About these data: all values are estimated by a machine-learned model of the named method and are neither calculated nor measured. Some random noise has been added.

Applied to a single Cu interstitial immediately neighbouring the Na interstitial in BAs (remark: all defects neutral), ML-HSE06 gives the pair binding energy as 1.40 eV.
The interfacial work of separation (both surfaces relaxed, impurity retained by the one that binds it more strongly) obtained with ML-r2SCAN+rVV10 for the Ti(0001)/Ga-ended 211 MAX-type Ti2GaC(0001) interface with 1.4e15 atoms/cm² of F (remark: this method has passed no lab check, and failed one on pairs that react) is 0.4 J/m².
For the Cr_Zn substitutional defect and O on the S sublattice on neighbouring sites in ZnS (F-43m), the neutral binding energy (referenced to the two isolated neutral defects, positive if pairing is favoured) expected from ML-HSE06 is about 1.3 eV.
In ML-HSE06, the binding energy (cost of moving the two defects far apart, all species neutral) associated with a complex of interstitial Al and one Na atom in an interstitial position at nearest-neighbour separation in Ge (Fd-3m) is 0.7 eV.
The short answer is that the ML-r2SCAN relaxed separation work (lower of the values for leaving the impurity on the film or on the substrate) for Rh(111) bonded to wurtzite-type ZnO(10-10) with 9.9 atoms of S per square nanometre in between (remark: not checked against measurements) is 0.1 J/m2.
The entry for Ca substituting for Ti directly beside one Mo atom in place of a host Ti atom in rutile TiO2 records the ML-HSE06 binding energy (separated minus paired, all defects neutral) as about 1.9 eV.
Q: What is the ML-r2SCAN interfacial work of separation (both surfaces relaxed, impurity retained by the one that binds it more strongly) for Pb(111) in contact with B-ended VB2(0001) (aluminium diboride structure) across an interface containing a sheet density of 1.2e15 O atoms per cm² (remark: not checked against measurements)? A: 0.8 J/m2.
The ML-r2SCAN+rVV10 data give the work of separation (relaxed, with the impurity staying on whichever surface gives the lower energy) for Rh(001) on LiNbO3(11-20) (lithium niobate structure) with N at 1/4 monolayer coverage trapped beneath the film (remark: this method failed a lab check: a work of adhesion's change between two substrates) as 1.0 J/m².
Estimated segregation energy (minimum dopant energy over interface sites minus its energy within the semiconductor) for interstitial Hf at the boundary between Si(110) and a film of Nb3Sn (remark: an idealized interface) (ML-r2SCAN): -3.1 eV.
In ML-HSE06, the pair stabilization energy (energy saved by combining two neutral defects into a neutral complex) associated with monolayer WS2 containing Be at a site normally held by W and a single Ti adatom as nearest neighbours is 5.2 eV.
Note that the ML-HSE06 pairing energy (isolated neutral defects minus neutral pair, positive if bound) for the first-neighbour pair formed by one Ta atom in an interstitial position and the Na_B substitutional defect in BN (F-43m) is 7.29 eV.
Note that the ML-HSE06 defect-defect binding energy for substitutional Zn directly beside a single Mg atom replacing Ge in germanium (remark: all defects neutral) is 1.05 eV.
The value we adopt for the ML-HSE06 neutral binding energy (referenced to the two isolated neutral defects, positive if pairing is favoured) of the nearest-neighbour configuration of Mg occupying one Si site and the Pt_i defect in SiGe is 1.6 eV.
Next is a substitutional S atom placed at the Mo3Si-on-SiGe(110) interface (remark: an idealized interface), where ML-r2SCAN puts the segregation energy at about -2.3 eV.
